According to ML-HSE06 + SOC, Si0.65625Ge0.3125Sn0.03125/Ge0.1875Si0.8125, coherently strained to (001)-oriented Si0.78125Ge0.21875 (remark: this method failed a lab check) has an electron barrier from the first layer into the second of -0.08 eV.
According to ML-r2SCAN meta-GGA, ordered Al0.5Ga1.5Rh (space group Immm, No. 71) has a mean linear thermal expansion at 300 K of 11.4 ppm/K.
According to ML-r2SCAN meta-GGA, a neutral vacancy on the Ag sublattice (V(Ag)) in Ag2 Hg1 Se4 Sn1 (space group I-42m, No. 121) (in the silver-rich limit) has a formation energy of 0.50 eV.
At the ML-r²SCANh level, ordered ZnSiSb0.0625As0.9375P (space group P1, No. 1) shows a formation energy of -0.33 eV/atom.
According to ML-r²SCAN+rVV10, K3LaAc2Te6 (space group P-1) (at 300 K) has an isotopically pure lattice thermal conductivity of 1.57 W/(m K).
At the ML-RPBE level, Fe1 Ge1 (0001) (space group P6/mmm, No. 191) shows an adsorption energy of O by RPBE of 0.09 eV.
At the ML-r2SCAN meta-GGA level, the (101) surface of Zn2AgP3Rh2 (space group Pnma) shows a surface energy of 0.82 J/m2.
At the ML-r2SCAN meta-GGA level, Nb2 O6 Sr1 (space group Pmma, No. 51) shows a formation energy of -3.10 eV/atom.
At the ML-r²SCAN+rVV10 with HSE06 band edges level, interstitial Zn in Zn8TeSe7 (space group P3) (in the growth that favours it most) (remark: further charges may be stable) shows a formation energy with Fermi level in mid gap of 1.86 eV.
At the ML-r2SCAN meta-GGA level, the BeTe(001)–BePd interface shows an interface energy of 1.10 J/m².
At the ML-HSE06 hybrid DFT level, a-Ge0.1As0.25Te0.65 (remark: a learned potential made the glass) shows a predicted gap without tail states of 1.33 eV.
According to ML-optB86b-vdW, Br9 Cu3 Pb1 S4 Tl3 (space group P-4m2, No. 115) has a predicted band gap of 0.00 eV.